Values estimated by a neural network for materials that may not exist (not first-principles results)

ML-DD-RSH-CAM run on Na8N2Se in I4_1md, V_Se (remark: further charges may be stable) finished: charge-state transition level (+/0) referenced to the VBM = 1.71 eV
ML-r2SCAN+rVV10 with HSE06 band edges run on praseodymium oxide bromide in P4/nmm, Cl_O (remark: further charges may be stable; 4f levels left out) finished: charge-state transition level (+/0) referenced to the VBM = 5.21 eV
ML-r2SCAN with HSE06 band edges run on magnesium selenide in Fm-3m, Fe_Mg (remark: further charges may be stable) finished: charge-state transition level (+/0) referenced to the VBM = 0.76 eV
ML-DFT-HSE06 run on Cd3MoN4 in Pmn2_1, N_i (remark: further charges may be stable) finished: charge-state transition level (+/0) referenced to the VBM = 1.28 eV
ML-DFT-HSE06 run on Ge3SiS8 in P-4m2, S_Ge (remark: further charges may be stable) finished: charge-state transition level (+/0) referenced to the VBM = 0.65 eV
ML-DFT-HSE06 run on Mo2Se3S in P3m1, H_i (remark: further charges may be stable) finished: charge-state transition level (+/0) referenced to the VBM = 1.06 eV
ML-DFT-HSE06 run on Cu2(BO3)F in Pnma, V_O (remark: further charges may be stable) finished: charge-state transition level (+/0) referenced to the VBM = 1.57 eV
ML-DFT-HSE06 run on vanadium antimonate in R3m, v_O (remark: further charges may be stable) finished: charge-state transition level (+/0) referenced to the VBM = 1.70 eV
ML-r2SCAN with HSE06 band edges run on Ca3Ga2Sn3PdO14 in R-3, interstitial Ca (remark: further charges may be stable) finished: charge-state transition level (+/0) referenced to the VBM = 2.91 eV
ML-r2SCAN with HSE06 band edges run on In2SnS5 in Cmcm, Sn_i (remark: further charges may be stable) finished: charge-state transition level (+/0) referenced to the VBM = 1.65 eV
ML-DFT-HSE06 run on MgGa2SiAs4 in I-42m, Eu_Mg (remark: further charges may be stable) finished: charge-state transition level (+/0) referenced to the VBM = 0.44 eV
ML-r2SCAN with HSE06 band edges run on Sr5Mo2N7 in P-1, P_N (remark: further charges may be stable) finished: charge-state transition level (+/0) referenced to the VBM = 0.23 eV